Estimated by a model fitted to DFT

GaAs, fluorine–vacancy pair moving on the arsenic sublattice, singly negative; surrogate r2SCAN meta-GGA; migration barrier: 2.54 eV
cuprite Cu$_{2}$O, interstitial lutetium diffusion, singly positive; estimated r2SCAN meta-GGA; migration barrier: 0.61 eV
BN [P63/mmc], Br migration by the vacancy mechanism, hexagonal, on N's site, paired with a vacancy of N, charge +1; ML-estimated HSE06 hybrid DFT; migration barrier: 5.86 eV
bixbyite Sc$_{2}$O$_{3}$, interstitial manganese diffusion, singly positive; ML-estimated r2SCAN meta-GGA; migration barrier: 1.09 eV
GaN, interstitial hydrogen diffusion, singly negative; ML-estimated r2SCAN meta-GGA; migration barrier: 1.66 eV
ZnTe [F-43m], Si migration by the vacancy mechanism, zinc-blende, on Zn's site, paired with a vacancy of Zn, charge -2; surrogate r2SCAN meta-GGA; migration barrier: 1.54 eV
GeO2 [P3121], Se migration by the interstitial mechanism, α-quartz, charge 0; ML-HSE06 hybrid DFT; migration barrier: 0.97 eV
wurtzite BeO, interstitial phosphorus diffusion, net charge +5; ML-estimated r2SCAN meta-GGA; migration barrier: 3.54 eV